Calculated results with some random noise added

approximate HSE06 predicts that a nearest-neighbor W_{Hf}–O_{i} pair in monoclinic HfO2 (space group #14) has a binding energy (positive if they attract) (Fermi level at mid-gap) of 1.39 eV. approximate HSE06 gives Mg on Si's site next to P on Si's site in 4H-SiC (space group P63mc) a transition level below conduction band (0/-1) of 2.07 eV.